Surrogate-model predictions

Compound  Functional  Remark  Work of separation [J/m²]
Pnnm CuSe2(010) on C2/c Nb2O5(100)  estimated r2SCAN+rVV10  this method failed a lab check: work of separation  0.4